Approximate values: calculated results with some random noise added.

The approximate r2SCAN data give the pair binding energy for Y_Al• + N_i•• ⇌ (Y_Al–N_i)••• (> 0 is attractive) for the (N_i–Y_Al) defect complex in wurtzite AlN (P63mc) as about 0.14 eV.
According to approximate r2SCAN+rVV10 with HSE06 band edges, the Schottky barrier to the conduction band for a cubic YZn (110) contact on cubic AlSb (110) (remark: this method failed a lab check: a barrier's change between two metals on one substrate) equals about 0.8 eV.
For Al on Si's site next to O on C's site in 4H-SiC (P63mc), the approximate HSE06 pair binding energy for neutral pair from neutral constituents (> 0 is attractive) is about 3.73 eV.
Q: What is the approximate r2SCAN impurity energy at the interface relative to the Si interior for a substitutional Mg impurity (Ge or Si site) at the Si0.75Ge0.25-on-Si(001) interface (0.84×10¹⁴ per cm²) (remark: the alloy is an ordered stand-in)? A: -0.2 eV.
Turning to ZrSe2 on MoTe2 (remark: this method failed a lab check: barrier for holes), the approximate r2SCAN+rVV10 with HSE06 band edges VBO (MoTe2 relative to ZrSe2) amounts to 0.73 eV.
Going by approximate HSE06 + SOC, the VBO (GaP0.1875Sb0.8125 relative to CdS0.4375Se0.5625) for GaSb0.8125P0.1875/CdSe0.5625S0.4375, (110) orientation, at the in-plane lattice constant of CdS0.4375Se0.5625 should be 1.53 eV.
For a N_O center in argutite (GeO2) (remark: the host may rearrange around N_O(+4)), approximate HSE06 gives the metastable (4+/3+) transition level below the conduction band as about 3.05 eV.
The (3-/4-) transition level below the conduction band for the (Va_Zn–Va_Zn) defect complex in ZnTe (F-43m) (remark: v_Zn–v_Zn can rearrange into a lower defect), according to approximate HSE06, is 0.91 eV.
